Machine-learning estimates, not calculations

formula, theory, remark, work of separation (WoS) [J/m²]
P-3m1 Ag2F(10-10) on I4/mmm Ca4As2O(001), ML-r2SCAN+rVV10, this method failed a lab check: work of separation, 1.91
monoclinic Pt3Si(110)/hexagonal Be(10-11), ML-r2SCAN+rVV10, -, 3.81